compound, space group, theory, ε2 at 2 eV excluding the intraband (Drude) term
Co1 Cr1 Pt1 Rh1, Pmma, ML-r2SCAN, 34
Co1 La1 O1 Y2, P4/mmm, ML-r2SCAN, 16
As3 Sr2 Y1, Cmmm, ML-r2SCAN, 5.4
Sr2As6Sn, P-3m1, ML-r2SCAN, 13